Surrogate-model predictions

Q: What does surrogate r2SCAN+rVV10 give for MoGe₂(001) [Pnma]/BaAu₂O₄(100) [I4₁/a] (remark: this method failed a lab check: work of separation)?
A: The work of separation is 3.47 J/m².

Task: estimate the surrogate r2SCAN+rVV10 result for a Rh(111) coating on Nb₂C(011̄1) (anti-CdI2 structure) (remark: this method has passed no lab check, and failed one on pairs that react).
Answer: work of separation 4.81 J/m²

Q: What does surrogate r2SCAN+rVV10 give for CaMoO₄(001) [I4₁/a]/KI(100) [Fm3̄m]?
A: The work of separation is 0.4 J/m².

Q: What does surrogate r2SCAN+rVV10 give for V₃B₂(100) [P4/mbm]/RbDyS₂(0001) [R3̄m] (remark: this method failed a lab check: work of separation)?
A: The work of separation is 0.47 J/m².

Q: What does surrogate r2SCAN+rVV10 give for GdAlO₃(001) [Pnma]/LaGaO₃(001) [Pnma]?
A: The work of separation is 3.3 J/m².

Q: What does surrogate r2SCAN+rVV10 give for TaTe₄(100) [P4/mcc]/Nb(100) [Im3̄m]?
A: The work of separation is 2.86 J/m².

Q: What does surrogate r2SCAN+rVV10 give for a Zr(0001) coating on LiTaO₃(112̄0) (lithium niobate structure) (remark: this method failed a lab check: a work of adhesion's change between two substrates)?
A: The work of separation is 2.52 J/m².

Q: What does surrogate r2SCAN+rVV10 give for VTc(110) [Pm3̄m]/SrZn₂P₂(0001) [P3̄m1] (remark: this method failed a lab check: work of separation)?
A: The work of separation is 2.33 J/m².